Estimates from a network trained on simulations for materials that may not exist (not calculations):

compound	space group	functional	second-order elastic constant C$_{12}$ [GPa]
Zr$_{2}$MnCuGa$_{4}$	Amm2	ML-r2SCAN meta-GGA	99